Surrogate-model predictions

Formula & Functional & Work of separation [J/m²] \\
\hline
film of Co₂MnAl(100) on titanium aluminide (110) & estimated r2SCAN+rVV10 & 4.9 \\